ML-r²SCAN predicts that HfZr2Mo4Sb4 [Pm] has a cohesive energy with spin-orbit coupling of 4.89 eV/atom. ML-r²SCAN+rVV10 gives Ni4Zr3As4 [Pm] a cohesive energy of 5.41 eV/atom. ML-HSE gives a (113)-oriented surface of BeCdS2 [P-4m2] (from the bulk band edges) an electron affinity of 3.30 eV. ML-r²SCAN predicts that Al2Hf4TiC3 [R-3m] has a Young's modulus of 291 GPa. ML-r²SCAN predicts that Fe5NaO8 [Cm] has a mean field temperature of 1102 K. ML-r²SCAN+U predicts that Ba2Fe3CrO8 [R-3m] has a vibrational free energy (600 K) of -65 meV/atom. ML-r²SCAN+rVV10 with HSE06 band edges gives the rhombohedral NaInS2(10-14)/rhombohedral CdCN2(01-12) heterojunction a conduction offset (film less substrate) of -1.18 eV. ML-r²SCAN+rVV10 gives Ba3PN [Pnma] an electron density of states mass of 0.78 m_e. ML-r²SCAN gives SnBi2Hf2 [P4/mbm] a daylight through a 10 nm film of 19.8 %. ML-r²SCAN predicts that SnPt2Mg2 [Immm] has a density of 9.9 g/cm³. ML-r²SCAN gives PtNi3In4Ba4 [R-3m] a Debye temperature of 149 K. ML-r²SCAN gives Au3RhAg [Cmcm] a resistivity times mean free path along best axis of 11.4 ×10⁻¹⁶ Ω m².